Neural-network predictions for real and hypothetical materials (not simulated directly).

| Compound | Symmetry | Method | Conduction band spin-splitting energy [meV] |
|---|---|---|---|
| C12H16O2 | P2_1/c | ML-r²SCAN with spin–orbit coupling | 0.0 |